Estimates for ideal, clean interfaces

{"compound": "BeO2H2(001)/Tm2O2S(0001) interface", "method": "ML-estimated r2SCAN+rVV10", "ideal work of separation [J/m^2]": 0.9}
{"compound": "Co2MnGe(100)/Ho(10-10) interface", "method": "ML-estimated r2SCAN+rVV10", "ideal work of separation [J/m^2]": 3.8}